Machine-learning estimates, not calculations

{"compound": "Hf0.5Zr0.5O2 in hafnia's polar orthorhombic form, with Hf and Zr in alternate (001) planes", "system": "complex of Y on the Hf site and an extra, interstitial F atom", "method": "ML-predicted HSE06", "binding energy (positive if they attract) (Y_Hf(-1) + F_i(-1) → Y_Hf–F_i(-2)) [eV]": 0.22}
{"compound": "monoclinic ZrO2", "system": "Mg_Zr-Fe_i pair", "method": "ML-estimated HSE06", "remark": "shallow levels aren't counted", "0/-1 ionization level above the VBM [eV]": 2.89}
{"compound": "α-Al2O3", "system": "nearest-neighbor pair of Fe replacing an Al atom and B at an Al site", "method": "ML-estimated HSE06", "remark": "shallow levels aren't counted", "+3/+2 level relative to the VBM [eV]": 0.15}
{"compound": "C", "space_group": "Fd-3m", "system": "substitutional Sb on the C site and In occupying one C site on neighbouring sites", "method": "ML-HSE06", "remark": "shallow levels aren't counted", "ε(+2/+1) above the valence band maximum [eV]": 1.21}
{"compound": "bulk 2H-MoS2", "system": "Ca_Mo-La_Mo complex", "method": "ML-estimated HSE06", "remark": "shallow levels aren't counted", "transition level below conduction band (-1/-2) [eV]": 0.49}
{"compound": "wurtzite BeO", "system": "F on O's site next to Ga on O's site", "method": "ML-estimated HSE06", "remark": "shallow levels aren't counted", "transition level above valence band (-2/-4) [eV]": 8.93}
{"compound": "wurtzite AlN", "system": "nearest-neighbor pair of Mn substituting for Al and Ca replacing an Al atom", "method": "ML-HSE06", "charge-conserving binding energy for Ca_Al(-1) + Mn_Al(0) → Ca_Al–Mn_Al(-1) [eV]": 0.3}
{"compound": "zinc-blende InP", "space_group": "F-43m", "system": "single O atom replacing P immediately neighbouring B substituting for In", "method": "ML-estimated HSE06", "complex binding energy, B_In(0) + O_P(+1) → B_In–O_P(+1) [eV]": 0.44}
{"compound": "cubic Y2O3", "space_group": "Ia-3", "system": "substitutional carbon on the oxygen sublattice paired with lithium on the yttrium site", "method": "ML-estimated HSE06", "binding energy at E_F = mid-gap [eV]": 4.09}
{"compound": "rutile GeO2", "system": "vacancy-mediated N_O (V_O partner) [-1]", "method": "surrogate HSE06", "migration barrier [eV]": 3.83}
{"compound": "LiTaO3", "system": "B(i)(+1), rhombohedral", "method": "ML-predicted r2SCAN", "energy barrier for diffusion (excluding formation) [eV]": 1.18}
{"compound": "diamond cubic Si", "system": "Cl_Si substitution next to a Ni_i interstitial", "method": "ML-estimated HSE06", "remark": "shallow levels aren't counted", "E_C − ε(+3/+2) [eV]": 1.02}